Estimates, from a fitted model

Each compound, then its ML-estimated heat of formation [eV/atom]
InCu (P6/mmm) | -0.07
CdSO3 | -1.43
BiO0.86Se0.14I | -0.89
CsO3 | -0.68
Zr2In | -0.39
TeBr4 | -0.39
EuP13N18O6 | -1.00
Pd2Te | -0.36